compound, space group, system, theory, remark, result
Cu3 Ge2 Hf5 In3 Rh2, "R3m, #160", "neutral Cu monovacancy (V_Cu), at the Cu-rich extreme", ML-r2SCAN+rVV10, -, ΔE_f 1.47 eV
Au2 Fe1 Pd2, "I4/mmm, #139", -, ML-r2SCAN, -, bare plasma frequency ω_pl 6.20 eV
Ru (0001) on MgF2 (101) (rutile type), -, -, ML-r2SCAN+rVV10, this method failed a lab check, interfacial work of separation 0.68 J/m2
WIr/Cd2SeTe (001) metal-semiconductor junction, -, -, ML-r2SCAN, -, interfacial energy γ 1.49 J/m2
YPt3/AlN (0001) metal-semiconductor junction, -, -, ML-r2SCAN with HSE06 band edges, this method failed a lab check, electron injection barrier 2.98 eV
La5YO8(NO3)2, Cmmm, -, ML-r2SCAN, -, hole effective mass 2.44 m_0
La2 Ni3 Rh1 Sn4, "P-4m2, #115", -, ML-r2SCAN, -, bare plasma frequency ω_pl 3.89 eV
TiPt8 on Si(001), -, -, ML-r2SCAN, -, interfacial energy γ -1.68 J/m2
Hg0.25Cd0.75S0.125Se0.875/In0.75Al0.25As on GaAs(001), -, -, ML-HSE06 with spin–orbit coupling, this method failed a lab check, ΔE_v (Hg0.25Cd0.75S0.125Se0.875 relative to In0.75Al0.25As) -0.54 eV
Ag2 Cd1 Mo3 S13 Si1 (100) surface, "Pnma, #62", -, ML-r2SCAN+rVV10, -, E_vac − E_VBM 5.81 eV
In6 Nb1 Ti5, "Immm, #71", -, ML-r2SCAN, -, shear modulus G 62 GPa
Ca1 Ce1 Li3 Na3 O6, "Pban, #50", temperature: 300, ML-r2SCAN, -, direction-averaged phonon thermal conductivity of the isotopically pure crystal at room temperature from the Boltzmann transport equation with r2SCAN 2.62 W/m-K
Ca2MoO5, P1, -, ML-HSE06, -, total (electronic + ionic) dielectric constant 9.6
β-ZrNCl, -, -, ML-HSE06, -, high-frequency dielectric constant 4.93
50MgO-41SiO2-9TiO2 glass (mol%), -, -, ML-HSE06, a learned potential made the glass, estimated electronic gap counting tail states 4.66 eV
HfTa5Rh4, P4/mmm, -, ML-r2SCAN, -, shear modulus G 68 GPa